| Compound | Symmetry | Case | Method | Result |
|---|---|---|---|---|
| Y$_5$As$_2$O$_{10}$Br | C2/m, no. 12 | - | ML-r2SCAN | m*$_{DOS}$,h 8.1 m_e |
| AuMg$_2$InSe$_4$ | Cm, no. 8 | for T = 300 K | ML-r2SCAN+rVV10 | median free path ℓ of the phonons that carry heat 5.5 nm |
| SrYAl$_3$O$_7$ | Cmm2, no. 35 | - | ML-r2SCAN | m$_h$* (∥ c) 4.1 m_e |
| Re$_3$Ni | C2, no. 5 | - | ML-r2SCAN | E$_{coh}$ 7.00 eV atom⁻¹ |
| RhPdP | P4/nmm | - | ML-r2SCAN | ρ 9.4 g/cc |
| AgGaGeSe$_4$ | I$\bar{4}$, no. 82 | - | ML-r2SCAN+rVV10 and r2SCAN | highest longitudinal piezoelectric charge constant d 3.0 pC/N |
| Zr2ZnPdO6 | P21/c | - | ML-r2SCAN+U | m$_h$* (∥ c) 4.4 m_e |
| MnRu | Pnna, no. 52 | - | ML-r2SCAN | spectral reflectance R(λ) at 650 nm 61.5 % |